Machine-learning estimates, not calculations

- Zn (0001) deposited on orthorhombic perovskite-structured LaInO3 (100): estimated r2SCAN+rVV10 (remark: this method failed a lab check: a work of adhesion's change between two substrates) ideal work of separation 1.06 J m⁻²
- Pm-3m LaZn (100) on P-3m1 BaMg2P2 (0001): estimated r2SCAN+rVV10 (remark: this method failed a lab check: work of separation) ideal work of separation 1.39 J m⁻²
- C2/m As2Te3 (100) on Pnma BaBr2 (001): estimated r2SCAN+rVV10 ideal work of separation 0.23 J m⁻²
- Fm-3m PtSn2(110) on P6/mmm HfB2(10-11): estimated r2SCAN+rVV10 ideal work of separation 2.17 J m⁻²
- Tl (0001) deposited on rhenium trioxide-structured ReO3 (110): estimated r2SCAN+rVV10 (remark: this method has passed no lab check, and failed one on pairs that react) ideal work of separation 0.72 J m⁻²
- Pnnm NiSb2 (010) on Pnma NiSi (011): estimated r2SCAN+rVV10 ideal work of separation 2.08 J m⁻²
- Fm-3m Au (111) on I-42m Cu2ZnGeSe4 (101): estimated r2SCAN+rVV10 (remark: this method failed a lab check: work of separation) ideal work of separation 1.2 J m⁻²
- C2/m NbSb2 (001) on P21/c Pd7Se2 (001): estimated r2SCAN+rVV10 ideal work of separation 3.1 J m⁻²